Machine-learning estimates, not calculations

Crystal; Theory; Remark; Work of separation W_sep [J/m^2]
cubic Na(100) deposited on orthorhombic Ca2Si(100); ML-predicted r2SCAN+rVV10; this method failed a lab check: work of separation; 0.6
Pm-3m RbGeI3(100) on I4/m Ba2CaWO6(110); ML-predicted r2SCAN+rVV10; -; 0.9